Machine-learning estimates, not calculations

crystal  space group  system  method  remark  result
litharge-type SnO  -  N_O-Sc_Sn complex  ML-HSE06  -  binding energy when E_F lies at the conduction band's bottom -0.25 eV
GaN  P63mc  interstitial Ti diffusion, wurtzite, charge +4  ML-predicted r2SCAN  -  hopping barrier for long-range diffusion 1.76 eV
rhombohedral LaAlO3  R-3c  Be substituting for La immediately neighbouring a vacancy on the Al sublattice  ML-HSE06  shallow levels aren't counted  ε(-2/-4) − E_V 1.44 eV
zinc-blende BN  -  Ta_B-Co_i pair  surrogate HSE06  -  equilibrium binding energy at the conduction band's bottom 2 eV
InGaZnO4  P2/m  empty In lattice site in the first coordination shell of substitutional P on the O site, an ordered alloy  estimated HSE06  -  fixed-charge binding energy (q = +4) 7.08 eV
wurtzite ZnO  P63mc  Na_Zn-Cl_i complex  ML-estimated HSE06  -  binding energy, neutral complex from neutral partners 3.45 eV
monoclinic ZrO2  -  complex of an iron atom occupying a zirconium site and an oxygen atom at an interstitial site  estimated HSE06  shallow levels aren't counted  transition level above valence band (-3/-4) 3.69 eV
monoclinic HfO2  -  As substituting for O next to N replacing an O atom  surrogate HSE06  shallow levels aren't counted  +4/+2 level, VBM-referenced 2.01 eV
4H-SiC  P63mc  Sb_C-V_C pair  estimated HSE06  -  binding energy (Fermi level at the valence band's top) 0.6 eV
quartz (SiO2)  P3221  Ba-on-Si substitution adjacent to Ge occupying one Si site  ML-predicted HSE06  -  binding energy (positive if they attract) (between neutral defects) 0.56 eV
zinc-blende GaAs  -  F in place of one As atom beside a Be atom occupying a Ga site  estimated HSE06  -  binding energy at E_F = the conduction band's bottom 0.41 eV
ceria (CeO2)  Fm-3m  Ge in place of one Ce atom next to Sn substituting for Ce  surrogate HSE06  -  association energy for Ge_Ce(+1) + Sn_Ce(0) → Ge_Ce–Sn_Ce(+1) 0.36 eV
rutile TiO2  -  Be_Ti–V_Ti complex [-6]  ML-predicted r2SCAN  -  long-range migration barrier 1.48 eV
fcc Ni  -  Br on Ni moving with a neighbouring V_Ni  surrogate r2SCAN  -  energy barrier for diffusion (excluding formation) 1.23 eV
hexagonal La2O3  -  Ge_La-In_La complex  ML-estimated HSE06  shallow levels aren't counted  +2/+1 thermodynamic level (from VBM) 0.36 eV
diamond (C)  -  complex of the Be_C substitutional defect and the La_C substitutional defect at nearest-neighbour separation  surrogate HSE06  shallow levels aren't counted  CBM-referenced depth of ε(+2/+1) 4.92 eV
Sc2O3  Ia-3  vacancy-assisted Re on Sc sites (with V_Sc) in charge state +1, bixbyite  ML-r2SCAN  -  migration enthalpy 3.33 eV
SrTiO3  I4/mcm  F interstitial carrying total charge +1, tetragonal  surrogate r2SCAN  -  rate-limiting migration barrier 1.68 eV
Hf0.5Zr0.5O2 in hafnia's polar orthorhombic form, with Hf and Zr in alternate (001) planes  -  nearest-neighbour pair of an interstitial H atom and the Sc-on-Zr substitution  estimated HSE06  -  binding energy (positive if they attract) (Fermi level at the conduction band's bottom) 0 eV
zinc-blende ZnTe  -  nearest-neighbor pair of Cl on the Te site and C in place of one Zn atom  estimated HSE06  -  pair binding energy (C_Zn(0) + Cl_Te(-1) → C_Zn–Cl_Te(-1)) 1.55 eV
2H-MoS2  -  first-neighbour pair formed by the Si-on-Mo substitution and substitutional Ga on the Mo site  surrogate HSE06  -  energy lowering upon pairing, Ga_Mo(-1) + Si_Mo(0) → Ga_Mo–Si_Mo(-1) 0.43 eV
zinc-blende CdTe  F-43m  Ti_Cd-H_i pair  estimated HSE06  shallow levels aren't counted  +3/+1 thermodynamic level (from VBM) 0.34 eV
rock-salt MgO  -  vacancy on the Mg site beside Zr on the Mg site  ML-predicted HSE06  shallow levels aren't counted  CBM-referenced depth of ε(0/-1) 0.96 eV
rutile GeO2  -  vacancy of O next to interstitial Li  ML-estimated HSE06  -  binding energy (positive if they attract) (v_O(+2) + Li_i(+1) → v_O–Li_i(+3)) -0.53 eV